{"formula": "GdZrCo₂Ni₄P₂", "sg": "Pmmn, #59", "case": "Niᵢ migration, path: the easiest", "xc": "ML-r²SCAN+rVV10 on a learned potential's paths", "barrier height for migration [eV]": 0.67}